Estimates for ideal, clean interfaces

estimated r2SCAN+rVV10 predicts that Tm(0001) on a Ru5Si3(110) substrate has a W_sep of 4.35 J m-2.

estimated r2SCAN+rVV10 gives Pt(111) on a SrCaGe(100) substrate (remark: this method failed a lab check: work of separation) a W_sep of 2.01 J m-2.

estimated r2SCAN+rVV10 gives Pnma SrIn2O4(101) on P63mc GaN(10-10) a W_sep of 1.6 J m-2.

estimated r2SCAN+rVV10 gives I4/mcm Ta2Ni(110) on P63/mmc La(0001) a W_sep of 3.29 J m-2.

estimated r2SCAN+rVV10 predicts that Ni3S2(10-11) on a CaAl4O7(100) substrate (remark: this method failed a lab check: work of separation) has a W_sep of 0.49 J m-2.

estimated r2SCAN+rVV10 gives Fe(100) on a GeAsSe(001) substrate (remark: this method failed a lab check: work of separation) a W_sep of 1.7 J m-2.

estimated r2SCAN+rVV10 gives P21/c Co2Al9(011) on Fm-3m YP(100) a W_sep of 1.41 J m-2.

estimated r2SCAN+rVV10 predicts that VTc(111) on a RuAl(100) substrate has a W_sep of 5.97 J m-2.

estimated r2SCAN+rVV10 predicts that HoTl(111) on a MoSi2(001) substrate has a W_sep of 2.65 J m-2.

estimated r2SCAN+rVV10 predicts that the Ca(111)/NbN(110) interface (remark: this method has passed no lab check, and failed one on pairs that react) has a W_sep of 2.93 J m-2.

estimated r2SCAN+rVV10 gives ZrS(001) on a Ba3GeO(010) substrate (remark: this method failed a lab check: work of separation) a W_sep of 0.67 J m-2.

estimated r2SCAN+rVV10 predicts that Im-3m Mo(110) on Pm-3m LaPd3(111) has a W_sep of 3.37 J m-2.

estimated r2SCAN+rVV10 gives TiW(100) [bcc (100)] on a PtO2(110) substrate (remark: this method failed a lab check: work of separation) a W_sep of 6.49 J m-2.

estimated r2SCAN+rVV10 predicts that P6322 Ni3N(10-11) on Im-3m W(110) has a W_sep of 5.1 J m-2.

estimated r2SCAN+rVV10 predicts that Cmcm ScGe(001) on Pm-3m LaZn(110) has a W_sep of 1.9 J m-2.

estimated r2SCAN+rVV10 gives IrGe4(10-10) on a tetragonal PbTiO3(100) substrate (remark: this method failed a lab check: work of separation) a W_sep of 0.91 J m-2.